Approximate values: calculated results with some random noise added.

Note that the approximate hybrid DFT (HSE06) binding energy (positive if they attract) (Fermi level at the conduction band's bottom) for P on Ge's site next to P on Ge's site in zinc-blende SiGe (F-43m, an ordered alloy) (remark: P_Ge–P_Ge(0) can rearrange into a lower defect; P_Ge–P_Ge can rearrange into a lower defect) is -0.18 eV.
The approximate PBE0 binding energy (positive if they attract) (In_Hf(0) + Sn_Hf(0) → In_Hf–Sn_Hf(0)) for the In_Hf–Sn_Hf pair in monoclinic HfO2 is about 0.20 eV.
Our approximate hybrid DFT (HSE06) estimate of the binding energy (positive if they attract) (O_Se(0) + v_W(-1) → O_Se–v_W(-1)) for the O_Se–V_W pair in 2H-WSe2 (P63/mmc) is 0.45 eV.
For a system consisting of the Ga_Al–V_Al pair in wurtzite AlN (P63mc) (remark: Ga_Al–v_Al can rearrange into a lower defect; v_Al can rearrange into a lower defect), the approximate DFT (r2SCAN) binding energy (positive if they attract) (Ga_Al(0) + v_Al(0) → Ga_Al–v_Al(0)) is -0.1 eV.
For reference, the approximate PBE0 binding energy (positive if they attract) (Si_Zr(-1) + Si_Zr(-1) → Si_Zr–Si_Zr(-2)) for the Si_Zr–Si_Zr pair in monoclinic ZrO2 (remark: some electrons of Si_Zr–Si_Zr(-2) may be the host's own) is 1.33 eV.
The short answer is that the approximate DFT (r2SCAN) binding energy (positive if they attract) (F_O(+1) + W_In(+1) → F_O–W_In(+2)) for F on O's site next to W on In's site in InGaZnO4 (P2/m, an ordered alloy) is -0.61 eV.
Approximate hybrid DFT (HSE06) binding energy (positive if they attract) (v_In(-2) + H_i(+1) → v_In–H_i(-1)) for the V_In–H_i pair in InGaZnO4 (P2/m, modeled as an ordered alloy): 2.6 eV.
Evaluating the binding energy (positive if they attract) (Cl_S(0) + N_S(-1) → Cl_S–N_S(-1)) for Cl on S's site next to N on S's site in 2H-MoS2 (P63/mmc) with approximate hybrid DFT (HSE06) gives about 0.34 eV.
